Output of a DFT surrogate for real and hypothetical materials (not calculations).

Calculations on tetragonal GaIr$_{2}$Mo in I4/mmm with ML-r²SCAN yield a resistivity at 300 K of 23.5 μΩ cm.